Estimates for ideal, clean interfaces

## film of cubic CsAu(110) on cubic BaSnO₃(100)
surrogate r2SCAN+rVV10 results
work of separation: 0.98 J/m2

## film of rhombohedral RbErO₂(0001) on hexagonal Sc₂O₂S(0001)
surrogate r2SCAN+rVV10 results
work of separation: 0.31 J/m2

## film of rutile IrO₂(110) on tetragonal WB(001)
surrogate r2SCAN+rVV10 results
work of separation: 2.88 J/m2

## film of hexagonal MnSb(101̄1) on cubic HfRu(100)
surrogate r2SCAN+rVV10 results
work of separation: 3.39 J/m2

## Pm-3m SrMg(100) on P63/mmc Ti3Al(0001)
surrogate r2SCAN+rVV10 results
work of separation: 2.11 J/m2

## film of β′-TaRu(111) on hexagonal VB₂(101̄1)
surrogate r2SCAN+rVV10 results
work of separation: 4.22 J/m2

## film of α-V₂C(111) on monoclinic InTaO₄(111̄)
surrogate r2SCAN+rVV10 results
remark: this method failed a lab check: work of separation
work of separation: 3.05 J/m2

## Pnnm PtGe2(101) on Fm-3m TiC(100)
surrogate r2SCAN+rVV10 results
work of separation: 1.78 J/m2

## film of monoclinic ScAl₃N₄(010) [wurtzite (11-20)] on rhombohedral ZnPdF₆(011̄2)
surrogate r2SCAN+rVV10 results
work of separation: 3.97 J/m2

## film of hexagonal Tb(101̄1) on rhombohedral RbDyO₂(101̄4)
surrogate r2SCAN+rVV10 results
remark: this method failed a lab check: work of separation
work of separation: 1.26 J/m2

## film of α-Ti₃AlC₂(0001) on cubic ZnSe(111)A
surrogate r2SCAN+rVV10 results
remark: this method failed a lab check: work of separation
work of separation: 2.64 J/m2

## film of monoclinic BaTi₂O₅(101̄) on monoclinic Y₂Si₂O₇(110)
surrogate r2SCAN+rVV10 results
work of separation: 1.41 J/m2

## Pm-3m LaPb3(100) on P63/m Nb3Te4(10-10)
surrogate r2SCAN+rVV10 results
work of separation: 1.18 J/m2

## film of bcc Nb(100) on trigonal Ta₂C(0001)
surrogate r2SCAN+rVV10 results
work of separation: 4.61 J/m2

## film of stannite Ag₂ZnSnS₄(001) on defect chalcopyrite ZnAl₂Se₄(001)
surrogate r2SCAN+rVV10 results
work of separation: 0.95 J/m2

## film of cubic Ba₃SnO(110) on cubic Si(110)
surrogate r2SCAN+rVV10 results
remark: this method failed a lab check: work of separation
work of separation: 1.61 J/m2

## film of trigonal BaMg₂P₂(0001) on fluorite CaF₂(110)
surrogate r2SCAN+rVV10 results
work of separation: 1.06 J/m2

## film of B2 VTc(110) on orthorhombic LaOS(201)
surrogate r2SCAN+rVV10 results
remark: this method failed a lab check: work of separation
work of separation: 2.39 J/m2

## film of hexagonal Ti(101̄1) on rhombohedral MgCN₂(112̄0)
surrogate r2SCAN+rVV10 results
remark: this method failed a lab check: work of separation
work of separation: 2.33 J/m2

## film of orthorhombic Pt₂Ge₃(100) on zircon-type ZrSiO₄(100)
surrogate r2SCAN+rVV10 results
remark: this method failed a lab check: work of separation
work of separation: 0.97 J/m2

## film of orthorhombic CrSBr(001) on orthorhombic LaOS(111)
surrogate r2SCAN+rVV10 results
work of separation: 0.34 J/m2

## film of orthorhombic NiSi(111) on tetragonal InGaSb₂(001) [zincblende (100)]
surrogate r2SCAN+rVV10 results
remark: this method failed a lab check: work of separation
work of separation: 1.74 J/m2

## film of orthorhombic Sb₂S₃(100) on half-Heusler ThNiSn(110)
surrogate r2SCAN+rVV10 results
work of separation: 1.86 J/m2

## film of hexagonal Tc(101̄0) on cubic AuZn(110)
surrogate r2SCAN+rVV10 results
work of separation: 3.32 J/m2

## C2/m NbSb2(10-1) on I4/mmm Na2HgO2(001)
surrogate r2SCAN+rVV10 results
remark: this method failed a lab check: work of separation
work of separation: 0.31 J/m2

## film of cubic BaMoO₃(100) on fcc Al(111)
surrogate r2SCAN+rVV10 results
work of separation: 2.02 J/m2

## Ce(111) on B-ended Ta2B(001) (CuAl2 structure)
surrogate r2SCAN+rVV10 results
remark: this method has passed no lab check, and failed one on pairs that react
work of separation: 3.47 J/m2

## film of zircon-type NbBO₄(100) on hexagonal LiO(0001)
surrogate r2SCAN+rVV10 results
work of separation: 1 J/m2

## film of hexagonal Co(101̄0) on hexagonal Zr(101̄0)
surrogate r2SCAN+rVV10 results
work of separation: 4.14 J/m2

## film of tetragonal Ta₄N₅(001) on hexagonal CdS(112̄0)
surrogate r2SCAN+rVV10 results
remark: this method failed a lab check: work of separation
work of separation: 1.21 J/m2

## film of hexagonal FeSn(0001) on cubic HfB₁₂(111)
surrogate r2SCAN+rVV10 results
work of separation: 5.06 J/m2

## film of orthorhombic V₂B₃(010) on ZrSi2-type HfGe₂(010)
surrogate r2SCAN+rVV10 results
work of separation: 3.97 J/m2